# A fitted model's guesses for materials that may not exist

Within ML-r2SCAN+rVV10 with HSE06 band edges, F$_\text{S}$ in Sr$_{6}$SeS$_{5}$ (space group C2/m, #12) (at the defect's most favorable μ limit) (remark: further charges may be stable) is found to have a formation energy with Fermi level in mid gap of -0.50 eV.
Within ML-HSE06 on a learned potential's paths, Zn vacancy (V$_\text{Zn}$) diffusion in Zn$_{4}$SSe$_{3}$ (space group R3m, #160) (ion charge: 2, path: the easiest) is found to have a migration barrier of 1.17 eV.
P213 ZrOS(100) on P213 RuSi(110) was studied in ML-r2SCAN+rVV10 with HSE06 band edges, where its valence offset (film less substrate) equals -2.22 eV.
Pt$_{6}$AlO$_{8}$ (space group Fm$\bar{3}$m, #225) was studied in ML-r²SCAN, where its plasma frequency equals 2.23 eV.